In0.375Al0.0625Ga0.5625P/Si1−xSnx (x = 0.0625) heterostructure on a (001) Si0.65625Ge0.34375 substrate by ML-HSE06 with spin–orbit coupling (remark: this method failed a lab check) -> electron barrier from the first layer into the second -0.49 eV